Estimates, from a fitted model

Columns: ML-estimated bulk modulus [GPa]; ML-estimated average volume per atom [Å³]
Yb2TeOF10: 40.7 14.43
Mo3Fe3Se: 185 13.91
Fe0.5Mn0.5: 136 11.99
Zn2SnTe4: 30.6 31.1
Co3Zn2HO7: 195 9.33
Na2HAuF6: 29.0 13.15
Ti0.052Mn0.988Pd1.92O4: 174 11.02
Na2P2O5: 38.7 13.33
C2/m InAu3O6: 125 12.91
Rb4Si24: 82 20.4
ScAgTe2 (I-42d, tetragonal): 45.5 27.3
SrYO5V: 90 14.07
Ni8Zr: 182 12.02
In7W3: 105 21.0
SrH4SeO6: 36.3 11.52
CoInO3: 204 10.30
GaB: 124 11.80
Tb2Ti3ZnO10: 175 11.66
Cu2SiO4: 96 10.56
Al0.74Ga0.26PO4: 35.7 12.96
ScVPd: 130 16.73
LiAuCl4: 16.6 23.6
BaSrGe2O6: 77 15.36
LuO2H: 106 10.62
Ti3Ir5S8: 136 16.31
KRbPtC2: 36.7 25.1
MnSrAs2: 53 23.5
Pd2Se5: 41.2 21.4
La2Si3Au3: 107 20.3
CsGa4F13: 35.5 13.67
Ti5Si2.7Al0.3: 136 15.61
Ni0.5Cu0.5F2: 92 11.14